Output of a DFT surrogate for real and hypothetical materials:

formula  space group  theory  mean interband ε2 from 800 to 2500 nm
MgSi2  I4/mcm, no. 140  ML-r²SCAN  13.9